Estimates, from a fitted model

# ML-estimated effective mass of electrons [m₀]; ML-estimated room-temperature thermal conductivity [W m⁻¹ K⁻¹]; ML-estimated volume per atom [Å³ per atom]
GeS<sub>0.7</sub>Se<sub>0.3</sub>: 0.303 1.4 21